These calculated values have been blurred a little, so none is exact.

Question: For the In-for-Si substitution at plane 4, site 4 (4-fold coordinated by Si) in a-Ti0.50Si0.50-on-Si contact sample 3, what is the segregation energy from the bulk in approximate HSE06+SOC? Answer: -1.30 eV.
The predicted hole barrier for R-3m Bi(01-12) deposited on P63/mmc BaAgSb(10-10) (remark: this method failed a lab check: a barrier's change between two metals on one substrate), using approximate r2SCAN+rVV10 with HSE06 band edges, is -0.46 eV.
Density functional theory with approximate r²SCAN puts the lowest energy found relative to the nearest pair (charge +1, 2.52 Å apart) for P on C's site next to Sn on C's site in C (Fd-3m) at about -2.82 eV.
As for the junction between Cd0.3125Mg0.6875S0.1875Se0.8125 and Hg0.4375Zn0.5625Se0.8125Te0.1875 on a (001) InP substrate, the electron barrier from the first layer into the second with approximate HSE06+SOC comes out at about -1.09 eV.
The approximate r²SCAN number for the migration barrier (within the (0 0 1) plane) of vacancy-assisted diffusion of substitutional sulfur on oxygen sites in wurtzite ZnO (q = 0) (remark: In r2SCAN, at the highest saddle, a mostly filled level lies 0.18 eV above the host's conduction edge, so with that method's gap the defect may not hold this charge there) is 2.84 eV.
The approximate HSE transition level above valence band (+1/0) for N on O's site next to Y on Hf's site in HfZrO4 (Pc, an ordered alloy) (remark: N_O–Y_Hf(+1) is lower with its parts further apart) is 2.26 eV.
For P21/c SrBiO3(10-1) with a P6/mmm TaB2(10-11) overlayer (remark: this method failed a lab check: work of separation), the work of separation expected from approximate r2SCAN+rVV10 is about 3.13 J/m².
Entry for vacancy-assisted diffusion of substitutional sulfur on arsenic sites in zinc-blende AlAs (q = +2) (remark: The guest and the vacancy have formal charges of one sign, so they may repel, and be kept together only by the definition): approximate r²SCAN top of the highest hop in which the guest moves = 2.15 eV.
Our approximate HSE estimate of the transition level above valence band (0/-2) for the S_C–Mg_C complex in cubic diamond (C) is 5.4 eV.
Applied to B in place of Ga at the interface of InAs on GaSb(001) (1.33×10¹⁴ per cm²), approximate HSE gives the segregation energy (from the interior of GaSb) as about -0.06 eV.
As for the F-43m GaN(110)/Pn-3m SiC2N4(110) heterojunction, the valence offset (film less substrate) with approximate r2SCAN+rVV10 with HSE06 band edges comes out at 0.1 eV.
For the Sc_Hf–Nb_Hf complex in monoclinic HfO2, the approximate PBE0 binding energy (positive if they attract) (Nb_Hf(+1) + Sc_Hf(0) → Nb_Hf–Sc_Hf(+1)) is -0.2 eV.
